These calculated values have been blurred a little, so none is exact.

In the approximate DFT (r2SCAN) description of Cl migration by the interstitial mechanism in Al2O3 (R-3c, corundum, charge +1), the migration barrier in all three dimensions is 1.19 eV.
Estimated E_m in the (1 0 0) plane for Cl migration by the interstitial mechanism in ZrO2 (P21/c, monoclinic, charge +1) (remark: The r2SCAN search in 96 sites also met a path whose top is at only about 1.2 eV) (approximate hybrid DFT (HSE06)): 1.81 eV.
With the approximate DFT (r2SCAN) functional, the migration barrier height along [0 0 1] for diffusion of interstitial Pd in zircon-type HfSiO4 (q=+2) works out to 0.9 eV.
The value we adopt for the approximate DFT (r2SCAN) E_m in the (0 0 1) plane of Pd migration by the interstitial mechanism in Al2O3 (R-3c, corundum, charge 0) is 1.86 eV.
Approximate DFT (r2SCAN) migration barrier height along [0 0 1] for vacancy-mediated Hf diffusion on the Zr sublattice in monoclinic ZrO2 (q=-4): about 2.89 eV.
For diffusion of interstitial W in garnet Y3Al5O12 (q=+2, unpaired electrons: 2), the approximate DFT (r2SCAN) migration barrier in all three dimensions is 1.37 eV.
The approximate DFT (r2SCAN) data give the E_m in the (1 0 0) plane for vacancy-mediated S diffusion on the O sublattice in monoclinic HfO2 (q=+2) as 2.13 eV.
The approximate DFT (r2SCAN) prediction for the migration barrier height along [0 0 1] of diffusion of interstitial In in polar orthorhombic HfO2 (q=+3) (remark: r2SCAN's barrier changed by +0.53 eV from the smaller supercell to the larger, so it may not be converged in the cell's size) is about 2.07 eV.
Modelling diffusion of interstitial K in 3C-SiC (q=+1, unpaired electrons: 2) (remark: If the spin changes on the way, to 0 unpaired electrons, the barrier in r2SCAN could be as low as 1.42 eV; If the spin changes on the way, to 0 unpaired electrons, the barrier in HSE06 could be as low as 1.24 eV) with approximate hybrid DFT (HSE06), one finds that the migration barrier in all three dimensions is 1.32 eV.
We consider vacancy-mediated Sn diffusion on the Zn sublattice in zinc blende ZnTe (q=0), for which the approximate DFT (r2SCAN) migration barrier in all three dimensions is about 1.27 eV.
In the approximate DFT (r2SCAN) description of diffusion of interstitial Ga in bixbyite Sc2O3 (q=+1), the migration barrier in all three dimensions is about 0.9 eV.
The approximate DFT (r2SCAN) value of the migration barrier height along [0 0 1] for diffusion of interstitial Na in rutile SnO2 (q=+1) is about 0.11 eV.
The migration barrier in all three dimensions obtained with approximate DFT (r2SCAN) for Ti migration by the interstitial mechanism in ZnTe (F-43m, zinc-blende, charge +2, unpaired electrons: 2) is 0.94 eV.
The approximate hybrid DFT (HSE06) data give the migration barrier height along [0 1 0] for Pt migration by the interstitial mechanism in Ga2O3 (C2/m, β-phase, charge 0) as about 0.77 eV.
[approximate hybrid DFT (HSE06)] The migration barrier in all three dimensions for Mo migration by the interstitial mechanism in Cu2O (Pn-3m, cuprite, charge +2) (remark: The search reached its limit of time before it had tried every likely hop, so a lower path is likelier than usual) is about 1.60 eV.
With approximate DFT (r2SCAN), the migration barrier height along [0 0 1] for diffusion of interstitial Fe in zircon-type ZrSiO4 (q=+3, unpaired electrons: 5) is 0.7 eV.
